formula  space group  system  method  remark  result
beryllium zinc selenide (BeZn2Se3)  Cc  F(Se), at the chemical potential limit most favorable to the defect  ML-r2SCAN+rVV10 with HSE06 band edges  further charges may be stable  formation energy with Fermi level at valence band top (charge +1) 0.5 eV
hafnium nickel phosphide (HfNi2P4)  I4/mmm  -  ML-DFT-r2SCAN  -  elastic constant (C33) 276 GPa